Neural-network predictions for possibly hypothetical materials

With ML-r²SCAN, we obtain for BeAuZn2 [P4/mmm] a plasma frequency ωp of 8.44 eV. With ML-r²SCAN, we obtain for cubic Sc5CeSi4C [P-43m, No. 215] a plasma frequency ωp of 1.28 eV. Calculations on orthorhombic ZrHf2GeN [Cmcm, No. 63] with ML-r²SCAN yield a plasma frequency ωp of 3.62 eV. With ML-r²SCAN, we obtain for HfTi3Bi [C2/m] a plasma frequency ωp of 1.58 eV. Calculations on orthorhombic GaAuZn [Imm2, No. 44] with ML-r²SCAN yield a plasma frequency ωp of 7.81 eV. With ML-r²SCAN, we obtain for tetragonal Al4Au3CoY2 [P-4m2, No. 115] a plasma frequency ωp of 3.54 eV. With ML-r²SCAN, we obtain for NaPrPb [P63/mmc] a plasma frequency ωp of 0.96 eV. Calculations on tetragonal Co4La2Ge3As [P4mm, No. 99] with ML-r²SCAN yield a plasma frequency ωp of 3.27 eV. With ML-r²SCAN, we obtain for orthorhombic Mo2ScAs [Cmcm, No. 63] a plasma frequency ωp of 3.25 eV. Calculations on orthorhombic SnRh6V5 [Immm, No. 71] with ML-r²SCAN yield a plasma frequency ωp of 2.31 eV. With ML-r²SCAN, we obtain for tetragonal Ga2LaGe2 [I4/mmm, No. 139] a plasma frequency ωp of 6.00 eV. With ML-r²SCAN, we obtain for orthorhombic Ni2BC [Cmcm, No. 63] a plasma frequency ωp of 4.36 eV.